Approximate values from a learned model.

ML-HSE06 on a learned potential's paths gives migration of the K vacancy in KBe2(BO3)F2 (C2, no. 5) (ion charge: 1, path: the easiest) a diffusion energy barrier of 0.8 eV. ML-r²SCAN+rVV10 predicts that Cr(110) deposited on PtCoO2(11−20) (delafossite structure) (remark: this method failed a lab check) has a work of separation (WoS) of 3.8 J m-2. ML-r²SCAN+rVV10 predicts that glassy Al2O3-doped Nb2O5 (24 mol% Al2O3) (remark: a learned potential made the glass) has a density of 4.0 g/cm³. ML-r²SCAN+rVV10 with HSE06 band edges predicts that CaTiO3(010) [Pnma]/Ga2AsP(001) [P-4m2] [zincblende (100)], fit 4 has a VBO (CaTiO3 − Ga2AsP) of -2.6 eV. ML-r²SCAN+D3 gives amorphous Ge19Al7S74 (remark: a learned potential made the glass) an energy of formation per atom of -0.3 eV/atom. ML-r²SCAN predicts that amorphous Nb30Al28Zr23Si19 oxide (remark: a learned potential made the glass) has a static dielectric constant of 13. ML-r²SCAN gives the Zr-Sr-Be compound ZrSrBe2 (Amm2, no. 38) a rigidity modulus of 21 GPa. ML-r²SCAN gives BaSr2Li3Al3As6 (P2) an electron effective mass m* of 0.5 m_0. ML-r²SCAN+rVV10 gives Rb2TaNbCl8O2 (I4mm) an electron effective mass m* of 2.3 m_0. ML-HSE06 predicts that Ba5PSe4 (I4/m, no. 87) has a predicted energy band gap of 0.4 eV. ML-r²SCAN predicts that a neutral Ta vacancy (VTa) in gallium tantalum nitride (GaTa3N6) (P4/nmm, no. 129) (μ_Ta at the Ta-rich limit) has a formation energy E_f of 7.7 eV. ML-RPBE gives a (111)-oriented surface of Nb-V-Zn-Ga compound NbVZn4Ga2 (P4/mmm, no. 123) an adsorption energy of atomic carbon at the GGA-RPBE level of 2.1 eV. ML-r²SCAN+rVV10 with HSE06 band edges predicts that Au(111) deposited on Mg-terminated KMgF3(001) (cubic perovskite structure) has an electron barrier height of 5.5 eV. ML-r²SCAN gives (Sr,U)Ox-inserted amorphous SiO2/HfO2 (inserted cations: 50% Sr, 50% U) (remark: a learned potential made the glass; this method failed a lab check; the HfO2 is largely crystalline) a shift in threshold voltage of -0.48 V. ML-HSE06+SOC predicts that Si0.875Ge0.03125Sn0.09375/Si0.6875Ge0.1875Sn0.125 on Si(001) (remark: this method failed a lab check) has a CBO (Si0.6875Ge0.1875Sn0.125 − Si0.875Ge0.03125Sn0.09375) of 0.1 eV. ML-r²SCAN predicts that a (0001)-oriented surface of strontium cobalt silicide (SrCo2Si) (R-3m, no. 166) has a γ_surf of 0.9 J m-2.